Task: estimate the ML-r2SCAN+rVV10 result for the (111) surface of Sr2Nb4Pd5Pt7 in P21.
Answer: work function 3.86 eV

Task: estimate the ML-DFT-r2SCAN result for a Nb₅As₂S₂(110) slab in C2/m, monoclinic.
Answer: work function 3.75 eV

Q: What does ML-DFT-r2SCAN give for a Zr₂RhY₃(213̄0) slab in P6₃/mmc, hexagonal?
A: The work function is 3.06 eV.

Task: estimate the ML-r2SCAN+rVV10 result for the (0001) surface of ZrGe3 in P63/mmc.
Answer: work function 4.61 eV

Task: estimate the ML-DFT-r2SCAN result for a CaAg₂Cu(110) slab in Pbcn, orthorhombic.
Answer: work function 3.29 eV

Task: estimate the ML-r2SCAN+rVV10 result for a Sr₂Ni₂Cu(101̄7) slab in R3̄m, rhombohedral.
Answer: work function 2.85 eV

Q: What does ML-DFT-r2SCAN give for the (20-1) surface of Sc8Zn2InNiRh3 in C2/m?
A: The work function is 3.48 eV.

Q: What does ML-DFT-r2SCAN give for the (103) surface of V2O2Si in I4/mmm?
A: The work function is 3.90 eV.

Task: estimate the ML-DFT-r2SCAN result for a MgCr₉Te₁₀(0001) slab in P3̄m1, trigonal.
Answer: work function 4.25 eV

Q: What does ML-r2SCAN+rVV10 give for a Zr₄MnCu(110) slab in I422, tetragonal?
A: The work function is 3.56 eV.

Task: estimate the ML-DFT-r2SCAN result for a CoPd₄Ge₂(011) slab in Pnma, orthorhombic.
Answer: work function 4.61 eV

Task: estimate the ML-DFT-r2SCAN result for a Hf₄FeCoP₂(101) slab in Pm, monoclinic.
Answer: work function 3.81 eV

Task: estimate the ML-DFT-r2SCAN result for the (001) surface of RuRh8 in I4/mmm.
Answer: work function 4.73 eV

Task: estimate the ML-DFT-r2SCAN result for a Na₄Zr₂O(103) slab in I4/mmm, tetragonal.
Answer: work function 2.68 eV

Q: What does ML-DFT-PBEsol give for a NdRhSe(101̄0) slab in P6₃/mmc, hexagonal?
A: The work function is 3.73 eV.

Q: What does ML-DFT-r2SCAN give for a CrTi₂Se₄(401̄) slab in C2/m, monoclinic?
A: The work function is 4.66 eV.